Estimates for ideal, clean interfaces

surrogate r2SCAN+rVV10 run on Ca3BiN(100) (Pm-3m) covered by MgWO4(010) (P2/c) finished: W_sep = 1.27 J m⁻²
surrogate r2SCAN+rVV10 run on P6/mmm ThNi2(0001) on Fm-3m NaH(100) (remark: this method failed a lab check: work of separation) finished: W_sep = 1.22 J m⁻²
surrogate r2SCAN+rVV10 run on P-421m BaS3(001) on P-3m1 Nd2O2Se(0001) finished: W_sep = 0.56 J m⁻²
surrogate r2SCAN+rVV10 run on SnSe2(0001) (P-3m1) covered by NiB(010) (Cmcm) (remark: this method failed a lab check: work of separation) finished: W_sep = 0.77 J m⁻²
surrogate r2SCAN+rVV10 run on C2/c Ta6S(001) on P4/mmm CuAu(101) finished: W_sep = 4.13 J m⁻²
surrogate r2SCAN+rVV10 run on Th3N4(0001) (R-3m) covered by KLaO2(0001) (R-3m) finished: W_sep = 0.27 J m⁻²
surrogate r2SCAN+rVV10 run on Im-3m W(111) on P6/mmm YSi2(10-11) finished: W_sep = 3.92 J m⁻²
surrogate r2SCAN+rVV10 run on P63/mmc Ta3AlC2(0001) on Fm-3m Ir(111) finished: W_sep = 6.44 J m⁻²